Machine-learning estimates, not calculations

C-ended Ti₃AlC (001)–Pb (111) interface by estimated r2SCAN+rVV10 (remark: this method has passed no lab check, and failed one on pairs that react) -> interfacial cleavage energy 1.65 J/m²
PbWO₄ (001)–Pt (111) interface by estimated r2SCAN+rVV10 (remark: this method failed a lab check: a work of adhesion's change between two substrates) -> interfacial cleavage energy 0.77 J/m²